Estimates for ideal, clean interfaces

1. P63/mmc Sm(0001) on C2/m NbSb2(10-1): ML-predicted r²SCAN+rVV10 work of separation 2.24 J/m²
2. MgO2H2(0001) with a TaAs(103) overlayer: ML-predicted r²SCAN+rVV10 (remark: this method failed a lab check: work of separation) work of separation 0.4 J/m²